ML estimates for materials that may not exist:

triclinic Ag2BaS3SeSn in P1, N substituting for S (N_S) / ML-r²SCAN+rVV10 with HSE06 band edges (remark: further charges may be stable) / transition level ε(−/0) measured from the VBM: 0.03 eV
orthorhombic AgBaTe3Y in Cmcm, N substituting for Te (N_Te) / ML-r²SCAN+rVV10 with HSE06 band edges (remark: further charges may be stable) / transition level ε(−/0) measured from the VBM: 0.00 eV
monoclinic Ag3F7Hf in Cm, Se substituting for F (Se_F) / ML-r²SCAN with HSE06 band edges (remark: further charges may be stable) / transition level ε(−/0) measured from the VBM: 1.98 eV
orthorhombic Cs3Fe2Ga12InSn2 in Aea2, In vacancy (V_In) / ML-r²SCAN with HSE06 band edges (remark: further charges may be stable) / transition level ε(−/0) measured from the VBM: 0.28 eV
monoclinic AsAuO4 in C2/c, O vacancy (V_O) / ML-HSE06 (remark: further charges may be stable) / transition level ε(−/0) measured from the VBM: 3.28 eV
tetragonal HgSb4Si2Zn in I-4, Hg antisite on the Si site (Hg_Si) / ML-r²SCAN with HSE06 band edges (remark: further charges may be stable) / transition level ε(−/0) measured from the VBM: 0.05 eV
CdGeAsP in Cc, Li on Cd's site / ML-DD-RSH-CAM (remark: further charges may be stable) / transition level ε(−/0) measured from the VBM: 0.00 eV
HgGa2O4 in Fd-3m, interstitial Hg / ML-HSE06 (remark: further charges may be stable) / transition level ε(−/0) measured from the VBM: 2.63 eV
orthorhombic AgPS in Pnma, Cl substituting for S (Cl_S) / ML-DD-RSH-CAM (remark: further charges may be stable) / transition level ε(−/0) measured from the VBM: 0.60 eV
tetragonal cadmium germanium arsenide (CdGeAs2) in I-42d, Al substituting for Ge (Al_Ge) / ML-r²SCAN+rVV10 with HSE06 band edges (remark: further charges may be stable) / transition level ε(−/0) measured from the VBM: 0.01 eV
orthorhombic lutetium oxychloride (LuOCl) in Pmmn, O vacancy (V_O) / ML-r²SCAN+rVV10 with HSE06 band edges (remark: further charges may be stable) / transition level ε(−/0) measured from the VBM: 6.08 eV
Mg4MnVSbSe8 in I-4, Mn on Se's site / ML-r²SCAN+rVV10 with HSE06 band edges (remark: further charges may be stable) / transition level ε(−/0) measured from the VBM: 1.35 eV
monoclinic C6H4Cl2N2O in C2/c, Be substituting for H (Be_H) / ML-HSE06 (remark: further charges may be stable) / transition level ε(−/0) measured from the VBM: 1.71 eV
MgTe2 in Pa-3, As on Te's site / ML-r²SCAN+rVV10 with HSE06 band edges (remark: further charges may be stable) / transition level ε(−/0) measured from the VBM: 0.28 eV
rhombohedral ordered Sr0.5Ca0.5Te in R-3m, Te antisite on the Sr site (Te_Sr) / ML-r²SCAN+rVV10 with HSE06 band edges (remark: further charges may be stable) / transition level ε(−/0) measured from the VBM: 1.55 eV
CdZnS2 in Pna21, H on S's site / ML-HSE06 (remark: further charges may be stable) / transition level ε(−/0) measured from the VBM: 2.28 eV
orthorhombic lithium hexafluoroferrate(III), F vacancy (V_F) / ML-HSE06 (remark: further charges may be stable) / transition level ε(−/0) measured from the VBM: 5.52 eV
monoclinic digallium pentatelluride (Ga2Te5) in C2/m, Te vacancy (V_Te) / ML-r²SCAN+rVV10 with HSE06 band edges (remark: further charges may be stable) / transition level ε(−/0) measured from the VBM: 0.71 eV
brownmillerite-type dicalcium aluminate, N substituting for O (N_O) / ML-r²SCAN with HSE06 band edges (remark: further charges may be stable) / transition level ε(−/0) measured from the VBM: 1.94 eV
monoclinic tantalum oxynitride (TaON) in P2_1/c, N antisite on the O site (N_O) / ML-HSE06 (remark: further charges may be stable) / transition level ε(−/0) measured from the VBM: 0.86 eV
trigonal Bi2Ca2Se5 in P-3m1, Sn substituting for Bi (Sn_Bi) / ML-r²SCAN+rVV10 with HSE06 band edges (remark: further charges may be stable) / transition level ε(−/0) measured from the VBM: 0.62 eV
orthorhombic B5O12Tm3 in Pmna, Zr substituting for Tm (Zr_Tm) / ML-HSE06 (remark: further charges may be stable; 4f levels left out) / transition level ε(−/0) measured from the VBM: 6.88 eV
trigonal Ag2AlGaO4 in P-3m1, Mn substituting for Ga (Mn_Ga) / ML-DD-RSH-CAM (remark: further charges may be stable) / transition level ε(−/0) measured from the VBM: 2.14 eV
trigonal BaMg2Sb2 in P-3m1, K substituting for Ba (K_Ba) / ML-r²SCAN with HSE06 band edges (remark: further charges may be stable) / transition level ε(−/0) measured from the VBM: 0.01 eV